Estimates, from a fitted model

Inset: As₅.₆Ba₀.₉₂Ge₆.₄Ni₄; ML-estimated bulk modulus = 80 GPa.

Datasheet — RbOsO3
ML-estimated bulk modulus K ........ 79 GPa

# ML-estimated bulk modulus K of CaKF₃: 42.8 GPa

Regarding HSb3Sr5, its ML-estimated bulk modulus B is 37.6 gigapascals.

entry: In₃Na₂ | ML-estimated bulk modulus | 30.0 gigapascals

Hi all, just a reminder that the ML-estimated incompressibility of Ba₀.₄₂Ni₄Sb₂.₃₄Sn₉.₆₆ (Im3̄) is 88 GPa.

We study O₅Sn₂Tl, whose ML-estimated incompressibility is 130 GPa.

Re: ML-estimated incompressibility of Rh₇Tb₄Ge₆
It's 150 GPa.